## a-Nd0.9Lu0.1O1.5/InGaP2 heterojunction
ML-r2SCAN with hybrid band edges results
remark: a learned potential made the glass; this method failed a lab check; 4f levels left out
electron barrier: 1.59 eV